ML-r2SCAN, quasi-harmonic to first order gives La3Al5O12 in Ia-3d a mean linear thermal expansion coefficient at 300 K from r2SCAN of 7 ppm/°C.

ML-r2SCAN gives Y5Hf2Pt4 in R-3m a direction-averaged coefficient of linear thermal expansion (CLTE) at 300 K of 10 ppm/°C.

ML-r2SCAN predicts that TaN2 in C2/m has a direction-averaged coefficient of linear thermal expansion (CLTE) at 300 K of 3 ppm/°C.

ML-r2SCAN, quasi-harmonic to first order gives ZrAlCo4 in I-4m2 a mean linear thermal expansion coefficient at 300 K from r2SCAN of 10 ppm/°C.

ML-r2SCAN gives Ta9Fe3Mo6C2O in P21/m a direction-averaged coefficient of linear thermal expansion (CLTE) at 300 K of 6 ppm/°C.

ML-r2SCAN predicts that HfZrSc16Ni6 in Cmm2 has a direction-averaged coefficient of linear thermal expansion (CLTE) at 300 K of 11 ppm/°C.

ML-r2SCAN, quasi-harmonic to first order predicts that Hf5Si3B in P63/mcm has a mean linear thermal expansion coefficient at 300 K from r2SCAN of 7 ppm/°C.

ML-r2SCAN, quasi-harmonic to first order predicts that SrCd2N2 in I4/mcm has a mean linear thermal expansion coefficient at 300 K from r2SCAN of 16 ppm/°C.